film of Pd(111) on KBr(001) by ML-r²SCAN+rVV10 (remark: this method failed a lab check) -> contact angle 132 °